Surrogate-model predictions for possibly hypothetical materials (not calculations)

ScTaO4 (Pnc2) | ML-HSE06 hybrid DFT | predicted band gap E_g 5.34 eV
monoclinic La3RhO6 (#14) | ML-HSE06 hybrid DFT | predicted band gap E_g 3.41 eV
Mg3VCu3ClO8 (Cm) | ML-HSE06 hybrid DFT | predicted band gap E_g 2.98 eV
Al2V3ZnSnSb7 (I-4) | an ML model of an optimally tuned hybrid with spin-orbit coupling | predicted band gap E_g 0.55 eV
CaZnF4 (Cmc21) | ML-HSE06 hybrid DFT | predicted band gap E_g 7.04 eV
triclinic ordered Sr4BeGe0.5Si2.5Co2O14 (#1) | ML-G0W0 with spin-orbit coupling | predicted band gap E_g 3.12 eV
BaZn2In2Sb4 (Ibam) | ML-HSE06 hybrid DFT | predicted band gap E_g 0.00 eV
Al4Sb3P (P-43m) | ML-GW (G0W0 from r2SCAN) | predicted band gap E_g 1.65 eV
triclinic Na8Co3Ni3BiAsF24 (#2) | ML-HSE06 hybrid DFT | predicted band gap E_g 2.64 eV
K4Mg3ZnAs4 (P-42m) | ML-HSE06 hybrid DFT | predicted band gap E_g 1.78 eV
triclinic BiSb2S5 (#2) | ML-HSE06 with spin-orbit coupling | predicted band gap E_g 1.35 eV
hexagonal LiTlSeO4 (#173) | ML-HSE06 hybrid DFT | predicted band gap E_g 5.37 eV
triclinic Li2CdSnTe2S2 (#1) | ML-QSGW | predicted band gap E_g 3.05 eV
monoclinic Cr2USe6 (#12) | ML-HSE06 hybrid DFT | predicted band gap E_g 0.19 eV
tetragonal calcium orthovanadate (#92) | ML-HSE06 hybrid DFT | predicted band gap E_g 4.99 eV
monoclinic Ba4SrZnS6 (#15) | ML-HSE06 hybrid DFT | predicted band gap E_g 3.23 eV
triclinic SrGa11As2O19 (#1) | ML-GW (G0W0 from r2SCAN) | predicted band gap E_g 2.64 eV
monoclinic Mn4AlSnGe (#12) | ML-HSE06 hybrid DFT | predicted band gap E_g 0.00 eV
tetragonal LaIrPdAs2 (#129) | ML-HSE06 hybrid DFT | predicted band gap E_g 0.00 eV
monoclinic ordered Mg0.8Zn0.2Te (#4) | ML-HSE06 hybrid DFT | predicted band gap E_g 3.14 eV
hexagonal PdAuBi (#194) | ML-HSE06 hybrid DFT | predicted band gap E_g 0.00 eV
monoclinic ordered Ba0.25Ca1.75Ti3O8 (#8) | ML-HSE06+D3 | predicted band gap E_g 4.30 eV
monoclinic HgBiF5 (#15) | ML-HSE06 hybrid DFT | predicted band gap E_g 4.16 eV
orthorhombic TiIrO4 (#65) | ML-HSE06 hybrid DFT | predicted band gap E_g 0.09 eV